Estimates from a network trained on simulations for materials that may not exist.

ML-r2SCAN + spin-orbit coupling gives Au2 Ge12 Rb9 Sn1 (Pmmn, #59) a conduction-band spin splitting of 0 meV.

ML-r2SCAN + spin-orbit coupling predicts that Ga2 Mg2 N5 P1 (Cm, #8) has a conduction-band spin splitting of 0 meV.

ML-r2SCAN + spin-orbit coupling predicts that Ba1 F12 Na4 Sr3 (P-31m, #162) has a conduction-band spin splitting of 0 meV.

ML-r2SCAN + spin-orbit coupling predicts that Rb2 S3 Ta1 (P-1, #2) has a conduction-band spin splitting of 0 meV.

ML-r2SCAN + spin-orbit coupling predicts that Rb3Ba2PaSe6 (P21) has a conduction-band spin splitting of 5 meV.

ML-r2SCAN + spin-orbit coupling predicts that O16 P4 Sc2 Sr3 (P2₁, #4) has a conduction-band spin splitting of 0 meV.

ML-r2SCAN + spin-orbit coupling gives H4 In1 Rb1 Tl2 (P2/m, #10) a conduction-band spin splitting of 0 meV.

ML-r2SCAN + spin-orbit coupling gives Br15 Eu1 Ga1 La6 Li1 Os1 (Cc, #9) a conduction-band spin splitting of 1 meV.

ML-r2SCAN + spin-orbit coupling predicts that Ca1 P2 S4 (Cmcm, #63) has a conduction-band spin splitting of 0 meV.

ML-r2SCAN + spin-orbit coupling predicts that ordered In₁.₂Ga₀.₈Te₅ (I-4, #82) has a conduction-band spin splitting of 12 meV.

ML-r2SCAN + spin-orbit coupling predicts that C₁₂H₈Ag₂FeN₈ (C2/c, #15) has a conduction-band spin splitting of 0 meV.

ML-r2SCAN + spin-orbit coupling gives As1 Cs1 Rh1 S3 Sc1 (R-3, #148) a conduction-band spin splitting of 0 meV.